| Crystal | Symmetry | Functional | Heat of formation [eV atom⁻¹] |
|---|---|---|---|
| O1 Si1 Y1 | R-3m, rhombohedral | ML-r2SCAN+rVV10 | -2.4 |
| Ca2LaZn2Ga2 | Pmmm | ML-r²SCAN | -0.5 |
| LiNi9O10 | P-1 | ML-r²SCAN | -1.2 |
| Al3 Cu9 Ge1 | P-43m, cubic | ML-GGA-PBEsol | -0.2 |